Estimates for ideal, clean interfaces

Compound; Functional; Remark; W_sep [J m⁻²]
tetragonal Ca₄Sb₂O(001)/cubic YPtSb(100) interface; ML-estimated r²SCAN+rVV10; -; 1.59
I4/mmm HfH2(101) on P63/mmc TaS2(0001); ML-estimated r²SCAN+rVV10; -; 2.42
orthorhombic NiB(111)/cubic Ag(110) interface; ML-estimated r²SCAN+rVV10; -; 2.18
hexagonal WS₂(0001)/hexagonal SrAgP(0001) interface; ML-estimated r²SCAN+rVV10; -; 0.8
Ni(001) on top of CdF₂(111) (fluorite type); ML-estimated r²SCAN+rVV10; this method failed a lab check: a work of adhesion's change between two substrates; 1.05
monoclinic SrNb₂O₆(011)/monoclinic Ba₂Bi₂O₅(100) interface; ML-estimated r²SCAN+rVV10; -; 0.77
cubic ZrN(100)/tetragonal Sr₂ZnN₂(110) interface; ML-estimated r²SCAN+rVV10; this method failed a lab check: work of separation; 1.47
trigonal HfTe₂(0001)/cubic Rh(100) interface; ML-estimated r²SCAN+rVV10; -; 1.68
orthorhombic ScGe₂(010)/cubic TiPtGe(100) interface; ML-estimated r²SCAN+rVV10; this method failed a lab check: work of separation; 2.67
monoclinic NbSb₂(20-1)/trigonal CaMg₂As₂(0001) interface; ML-estimated r²SCAN+rVV10; this method failed a lab check: work of separation; 0.77
cubic ScAl₃(100)/cubic PtIn₂(111) interface; ML-estimated r²SCAN+rVV10; -; 1.91
cubic LiH(100)/orthorhombic SrBi₂Ta₂O₉(100) interface; ML-estimated r²SCAN+rVV10; -; 0.81
cubic AuZn(100)/tetragonal MoSi₂(110) interface; ML-estimated r²SCAN+rVV10; -; 2.7
P42/mnm MgF2(100) on Cmc21 Bi2SiO5(110); ML-estimated r²SCAN+rVV10; -; 0.2
cubic Mo₃Si(110)/cubic NaCl(100) interface; ML-estimated r²SCAN+rVV10; this method failed a lab check: work of separation; 0.73
cubic Fe(110)/hexagonal CaAgAs(0001) interface; ML-estimated r²SCAN+rVV10; this method failed a lab check: work of separation; 1.24
monoclinic As₂Te₃(201)/cubic FeSi(100) interface; ML-estimated r²SCAN+rVV10; -; 1.67
hexagonal Zr₂InN(0001)/cubic Co₂FeAl(110) interface; ML-estimated r²SCAN+rVV10; -; 4.45
R-3m PtCoO2(11-20) on Fm-3m Cu(100); ML-estimated r²SCAN+rVV10; -; 2.3
hexagonal Hf₅Ge₃(10-10)/SiC(110) (F-43m) interface; ML-estimated r²SCAN+rVV10; this method failed a lab check: work of separation; 4.51
cubic Ca(110)/orthorhombic LaRh(010) interface; ML-estimated r²SCAN+rVV10; -; 1.18
Fd-3m Ge(110) on I41/a HfGeO4(001); ML-estimated r²SCAN+rVV10; -; 0.53
hexagonal HfB₂(10-11)/tetragonal CuInSe₂(101) interface; ML-estimated r²SCAN+rVV10; this method failed a lab check: work of separation; 1.64
cubic Co₂FeGa(111)/orthorhombic Fe₃Al₂Si₄(010) interface; ML-estimated r²SCAN+rVV10; -; 4.69
tetragonal TiH₂(112)/monoclinic Sr₂B₂O₅(001) interface; ML-estimated r²SCAN+rVV10; this method failed a lab check: work of separation; 1.28
cubic YIr₂(111)/hexagonal LiO(0001) interface; ML-estimated r²SCAN+rVV10; this method failed a lab check: work of separation; 3.65
monoclinic CoGe(100)/tetragonal CoPt(001) interface; ML-estimated r²SCAN+rVV10; -; 3.54
cubic HoRh(100)/tetragonal ZrS(001) interface; ML-estimated r²SCAN+rVV10; -; 2.04
rhombohedral Bi₃Se₄(0001)/rhombohedral ZnSnF₆(01-12) interface; ML-estimated r²SCAN+rVV10; this method failed a lab check: work of separation; 0.3
cubic Ta(100)/hexagonal Ho(10-11) interface; ML-estimated r²SCAN+rVV10; -; 3.33
CuPd(110) on Ta-ended TaN(0001) (ε-TaN structure); ML-estimated r²SCAN+rVV10; this method has passed no lab check, and failed one on pairs that react; 5.16
cubic HfC(100)/trigonal Mg₃Sb₂(0001) interface; ML-estimated r²SCAN+rVV10; this method failed a lab check: work of separation; 1.08